Co3Mn on HfO2 was studied in ML-r²SCAN (remark: a learned potential made the glass), where its unrelaxed W_ad equals 2.17 J m-2. Al3Sn on HfO2, with 7 O/nm² at the interface was studied in ML-r²SCAN (remark: a learned potential made the glass), where its unrelaxed W_ad equals 3.55 J m-2. Sc3Mo on Al2O3 was studied in ML-r²SCAN (remark: a learned potential made the glass), where its unrelaxed W_ad equals 4.06 J m-2. Within ML-r²SCAN, Sc3Re on HfSiO4 (remark: a learned potential made the glass) is found to have an unrelaxed W_ad of 3.11 J m-2. Co3Hf on amorphous SiO2 was studied in ML-r²SCAN (remark: a learned potential made the glass), where its unrelaxed W_ad equals 1.82 J m-2. Sc on ZrO2 was studied in ML-r²SCAN (remark: a learned potential made the glass), where its unrelaxed W_ad equals 5.16 J m-2. Within ML-r²SCAN, crystalline Au3AlN4 on Al2O3 (remark: a learned potential made the glass) is found to have an unrelaxed W_ad of 1.56 J m-2. ZrRu on Al2O3 was studied in ML-r²SCAN (remark: a learned potential made the glass), where its unrelaxed W_ad equals 2.91 J m-2. Within ML-r²SCAN, crystalline Rh3ReC4 on amorphous HfO2 (remark: a learned potential made the glass) is found to have an unrelaxed W_ad of 1.64 J m-2. Within ML-r²SCAN, Ti3Pt on amorphous SiO2 (remark: a learned potential made the glass) is found to have an unrelaxed W_ad of 2.79 J m-2. Within ML-r²SCAN, CdCu on Al2O3 (remark: a learned potential made the glass) is found to have an unrelaxed W_ad of 0.57 J m-2. Pd3W on amorphous Al2O3 was studied in ML-r²SCAN (remark: a learned potential made the glass), where its unrelaxed W_ad equals 1.02 J m-2. largely disordered Tl3Ni on ZrO2 was studied in ML-r²SCAN (remark: a learned potential made the glass), where its unrelaxed W_ad equals 0.41 J m-2. crystalline Ag3PdN4 on SiO2 was studied in ML-r²SCAN (remark: a learned potential made the glass), where its unrelaxed W_ad equals 0.58 J m-2. crystalline Hf3TaC4 on SiO2 was studied in ML-r²SCAN (remark: a learned potential made the glass), where its unrelaxed W_ad equals 1.03 J m-2. LuSc on amorphous Al2O3 with 4.5 O/nm² between them was studied in ML-r²SCAN (remark: a learned potential made the glass), where its unrelaxed W_ad equals 3.86 J m-2. Within ML-r²SCAN, Pt3N on amorphous ZrO2 with 4.5 O/nm² between them (remark: a learned potential made the glass) is found to have an unrelaxed W_ad of 2.63 J m-2. Co3Rh on ZrO2, with 4.5 O/nm² at the interface was studied in ML-r²SCAN (remark: a learned potential made the glass), where its unrelaxed W_ad equals 2.55 J m-2. crystalline Au3Ta on Al2O3, with 7 O/nm² at the interface was studied in ML-r²SCAN (remark: a learned potential made the glass), where its unrelaxed W_ad equals 2.85 J m-2. Ru3V on HfO2, with 7 O/nm² at the interface was studied in ML-r²SCAN (remark: a learned potential made the glass), where its unrelaxed W_ad equals 2.59 J m-2. Within ML-r²SCAN, largely disordered Co3Ir on HfO2, with 4.5 O/nm² at the interface (remark: a learned potential made the glass) is found to have an unrelaxed W_ad of 2.37 J m-2. Within ML-r²SCAN, crystalline Zr3Nb on HfO2, with 7 O/nm² at the interface (remark: a learned potential made the glass) is found to have an unrelaxed W_ad of 3.00 J m-2. Ag3Ca on amorphous HfO2 was studied in ML-r²SCAN (remark: a learned potential made the glass), where its unrelaxed W_ad equals 1.98 J m-2. Within ML-r²SCAN, crystalline YZrN2 on SiO2 (remark: a learned potential made the glass) is found to have an unrelaxed W_ad of 1.64 J m-2. Al3Si on HfO2 was studied in ML-r²SCAN (remark: a learned potential made the glass), where its unrelaxed W_ad equals 2.27 J m-2. crystalline MoC on HfSiO4 was studied in ML-r²SCAN (remark: a learned potential made the glass), where its unrelaxed W_ad equals 0.88 J m-2. Ta3Ca on HfSiO4 was studied in ML-r²SCAN (remark: a learned potential made the glass), where its unrelaxed W_ad equals 2.18 J m-2. Ca3Nb on HfO2 was studied in ML-r²SCAN (remark: a learned potential made the glass), where its unrelaxed W_ad equals 2.96 J m-2. Within ML-r²SCAN, crystalline NbZrC2 on SiO2 (remark: a learned potential made the glass) is found to have an unrelaxed W_ad of 0.98 J m-2. Within ML-r²SCAN, Mo3Ru on ZrO2 (remark: a learned potential made the glass) is found to have an unrelaxed W_ad of 2.91 J m-2. W3V on SiO2 was studied in ML-r²SCAN (remark: a learned potential made the glass), where its unrelaxed W_ad equals 2.04 J m-2. largely disordered TaNi on HfO2 was studied in ML-r²SCAN (remark: a learned potential made the glass), where its unrelaxed W_ad equals 3.56 J m-2.